According to ML-r2SCAN+rVV10, C₁₁H₁₆BrClNOPt (space group P1̄) has a mh of 13.2 m₀.
At the ML-DFT (r2SCAN) level, LiAl2Te4Se2 (space group C2) shows a mh of 1.03 m₀.